crystal; space group; system; theory; remark; result
SbHf/amorphous SiO2 gate stack; -; -; ML-r²SCAN; a learned potential made the glass; work of separation with slabs frozen at the interface geometry 0.33 J m-2
(112) As1 Hg1 Li1 O4 surface; Pnma, #62; -; an ML model of the study of adsorption in HSE06+D4 (starting from r²SCAN's structures); -; energy of adsorption of hydrogen from D4-corrected HSE06 -0.78 eV
Ba3 O24 P6 V4; P21, #4; -; ML-r²SCAN; -; Tr(κ_L)/3 of the isotopically pure material at 300 K (BTE, r2SCAN functional) 1.61 W/mK
Ba5InGa5 intermetallic; Cm, #8; -; ML-r²SCAN; -; α_V/3 at 300 K 18.3 ppm/°C
Be2 C1 La4 O28 Si5 Sr8; P1, #1; -; ML-r²SCAN; without LO-TO splitting; maximum zone-center phonon frequency (no LO-TO splitting) 1276 cm^-1
As2 B2 Fe1 O7; C2/c, #15; -; ML-r²SCAN+U; without LO-TO splitting; maximum zone-center phonon frequency (no LO-TO splitting) 1335 cm^-1
Tl3Re3HgS4Cl6; Cmc21; Cl vacancy; ML-DD-RSH-CAM; further charges may be stable; trap level E_t − E_v (+1/0) 1.64 eV
HfZn4 intermetallic; Imma, #74; -; ML-r²SCAN; -; unscreened plasma frequency 4.13 eV
Cd8Se7Po; F-43m; (100) surface; ML-r²SCAN; -; specific surface energy 0.40 J m-2
Au5Al2; P63/mcm; (10-11) surface; ML-r²SCAN; -; workfunction 4.75 eV
lutetium tin aluminum oxide (Lu24SnAl7O48); Cm, #8; -; ML-HSE06; -; formation energy per atom -3.49 eV/atom
silver yttrium telluride (AgYTe); P4/nmm, #129; -; ML-r²SCAN; -; formation energy per atom -0.92 eV/atom
lithium hexafluorotantalate; R-3, #148; -; ML-r²SCAN; -; effective mass (holes) 14.2 m0
Mn5Co5Pb2 intermetallic; P2/m, #10; -; ML-revTPSS; -; formation energy per atom 0.19 eV/atom
PbTiO3/KNbO3 heterojunction on a (001) GdScO3 substrate; -; -; an ML model of a dielectric-dependent hybrid + SOC; this method failed a lab check; valence band offset of PbTiO3 with respect to KNbO3 1.01 eV
calcium lanthanum titanium nitride (Ca3LaTi4N8); Cmm2, #35; -; ML-r²SCAN; -; rigidity modulus 65 GPa